A fitted model's guesses for real and hypothetical materials:

We ran ML-DFT (r2SCAN) on orthorhombic Rh2MgIn (Immm, #71) and found that its interband part of Im ε(ω) at a photon energy of 0.5 eV is 21.7. We ran ML-DFT (r2SCAN) on triclinic Cs3KTa4W3N14 (P-1, #2) (absolute temperature 300 K) and found that its median MFP of heat-carrying phonons is 8.7 nm. We ran ML-r2SCAN+rVV10 shifted to the HSE06 gap on K2ZrI6 (R-3) and found that its ordinary-ray index of refraction at a wavelength of 589 nm is 2.35. We ran ML-DFT (r2SCAN) on orthorhombic CaCrCoIr7Ru (Cmmm, #65) and found that its ε″(633 nm) is 36.1. When monoclinic Ag2Hg2Te3O12 (P21/c, #14) is calculated with ML-DD-r2SCANH with spin-orbit coupling, the E_g^dir − E_g (DD-r2SCANH) is 0.009 eV. When monoclinic Rb2PdF4 (C2/m, #12) is calculated with ML-DFT (r2SCAN), the Fröhlich α (electrons) is 14.3. We ran ML-DFT (r2SCAN) on SrZrSe2O9 (Pm-3m) and found that its B is 109 GPa. We ran ML-DFT (r2SCAN) on tetragonal Pt2CoSi (P4/mmm, #123) and found that its 12 component of the elastic stiffness tensor in Voigt notation is 176 GPa. We ran ML-DFT (r2SCAN) on monoclinic Ta2RuMn (C2/m, #12) and found that its density of states at the Fermi energy including spin-orbit interaction is 0.406 per eV per atom. When cubic NaCa8Y6AmO21 (Fm-3m, #225) is calculated with ML-r2SCAN shifted to the HSE06 gap + SOC, the refractive index in the long-wavelength limit is 1.86. We ran ML-r2SCAN+rVV10 on monoclinic KBaGdTeBrCl2 (Cm, #8) and found that its energy separation between the two lowest conduction bands is 0.15 eV. We ran ML-DFT (r2SCAN) on monoclinic BaGaFeO4 (C2, #5) and found that its square of the maximum thickness-mode electromechanical coupling factor is 9.53 %.